compound & functional & remark & electron injection barrier [eV] \\
\hline
InP with an a-Tm$_{0.8}$Nb$_{0.2}$S$_{1.7}$ overlayer & ML-r²SCAN with hybrid band edges & a learned potential made the glass; this method failed a lab check; 4f levels left out & 1.34 \\